Properties predicted by machine learning for possibly hypothetical materials:

Formula & Space group & Theory & Bulk resistivity at room temperature [μΩ-cm] \\
\hline
Mn2FeAl & F-43m & ML-DFT-r2SCAN & 35.6 \\
Ta8As2S3 & Pmmn & ML-DFT-PBEsol & 90 \\
NbBiSb2Te8 & P-62m & ML-DFT-r2SCAN & 160 \\
Al2WCl2 & I4/mmm & ML-DFT-r2SCAN & 43.3 \\
Sr3O2Cl & P-3m1 & ML-DFT-r2SCAN & 44.4 \\
RhZn4 & I4/m & ML-PBEsol+SOC & 13.3 \\
SrCuPF & P4/nmm & ML-DFT-r2SCAN & 34.2 \\
Zn3Ge6Sb2P3 & C2/m & ML-DFT-r2SCAN & 59 \\
La3Hf2WOs6 & P-3m1 & ML-DFT-r2SCAN & 28.8 \\
SrRu3Si & P3m1 & ML-DFT-r2SCAN & 54 \\
Rh2MnSb & I4/mmm & ML-DFT-PBEsol & 12.8 \\
Zn4IrCu & I422 & ML-DFT-r2SCAN & 17.3 \\
MgRe & Pm-3m & ML-DFT-r2SCAN & 15.1 \\
TiTe2 & Pnma & ML-DFT-r2SCAN & 98 \\
VWMn2Si8 & Pmmm & ML-DFT-r2SCAN & 46.0 \\
Y3Cu4Ge4 & Immm & ML-DFT-r2SCAN & 20.7 \\